Estimated by a model fitted to DFT

{"formula": "Y3Ge5(011)/SrPd2(100)", "xc": "estimated r²SCAN+rVV10", "work of separation [J/m2]": 2.6}